Estimates, from a fitted model

ML-estimated ε_∞
As0.1P0.9: 10
Cs2RbGaCoS4: 3.9
Nd5NbW2O16: 4.5
Ba0.9Pb0.1Cl2: 3.1
Na2Cd3P2S9: 4.8
LiNbGeS5: 7.1
rubidium copper trifluoride (RbCuF3): 2.6
Fe2Ge3O8: 3.6
Sr3Ag2Br8: 3.4
Eu6Cu3MoSeS13: 9
TlAlS2: 6.0
BiS3: 11
KPbF3: 2.6
Cs2EuSn3Se8: 5.5
Al0.41In0.05Ga0.4968Au0.0432N: 4.8
Cs2Tb12Zn3O22: 3.9
Mo0.95Ge0.05Se2: 13
HgSr0.1Fe1.9S4: 8
FeAs3: 25
samarium(III) hydride (SmH3): 7.5
C5S6: 4.5
rhenium(IV) bromide (ReBr4): 5.3
cubic Ca0.9Mg0.1F2 (Fm-3m, No. 225): 2.1
BaCu4SnIr4S12: 10
DyBS3: 6.1
NaRb2AlAs2: 6.0
MnAl0.16Sb1.84Te4: 26
Ba4Ti3O10: 4.7
BaAgBiSe3: 10
Sn2FeS5: 9
Sm2S3O12: 2.8
Ba2AsFe2F13: 2.1